Estimated by a model fitted to DFT

formula	symmetry	system	functional	remark	result
diamond cubic Si	Fd-3m	Co interstitial immediately neighbouring Te at a site normally held by Si	estimated HSE06	-	binding energy (attraction positive) for Te_Si(0) + Co_i(+1) → Te_Si–Co_i(+1) 0.45 eV
monoclinic HfO2	P21/c	nearest-neighbor pair of Y replacing a Hf atom and a Fe_Hf substitution	surrogate HSE06	-	binding energy (positive if they attract) (Fe_Hf(0) + Y_Hf(-1) → Fe_Hf–Y_Hf(-1)) 0.27 eV
bixbyite In2O3	-	Si on O's site next to interstitial Li	ML-HSE06	-	binding energy at E_F = mid-gap -0.99 eV
orthorhombic Si2N2O	-	As on Si's site next to B on Si's site	estimated HSE06	shallow levels aren't counted	0/-2 ionization level above the VBM 4.5 eV
HfZrO4	Pc	Ge in place of one Hf atom next to Y substituting for Hf, an ordered alloy	estimated HSE06	shallow levels aren't counted	transition level above valence band (-1/-3) 4.4 eV
α-Al2O3	-	nearest-neighbour configuration of In at a site normally held by Al and an extra Cu atom between lattice sites	ML-HSE06	shallow levels aren't counted	position of the +1/-1 level above the VBM 6.68 eV
rutile GeO2	-	interstitially diffusing Mn carrying total charge +3	ML-r2SCAN	-	energy barrier for diffusion (excluding formation) 0.92 eV
4H-SiC	-	nearest-neighbor pair of substitutional Zr on the C sublattice and substitutional W on the Si sublattice	ML-predicted HSE06	-	binding energy (positive if they attract) (W_Si(+2) + Zr_C(+2) → W_Si–Zr_C(+4)) -0.36 eV
BN	-	vacancy-assisted Lu on B sites (with V_B) [-3], zinc-blende	surrogate r2SCAN	-	kinetic barrier to long-range diffusion 3.69 eV
beta-Si3N4	P63/m	As on N's site next to Sn on Si's site	ML-predicted HSE06	-	fixed-charge binding energy for As_N(+1) + Sn_Si(0) → As_N–Sn_Si(+1) 0.27 eV
α-quartz SiO2	-	Sn on Si's site next to Y on Si's site	ML-estimated HSE06	-	stabilization energy of the pair in Sn_Si(0) + Y_Si(+1) → Sn_Si–Y_Si(+1) 0.48 eV
wurtzite ZnO	-	extra Be atom between lattice sites immediately neighbouring Cu at a site normally held by Zn	ML-predicted HSE06	-	binding energy (positive if they attract) (Cu_Zn(0) + Be_i(+2) + e⁻ → Cu_Zn–Be_i(+1)) 1.59 eV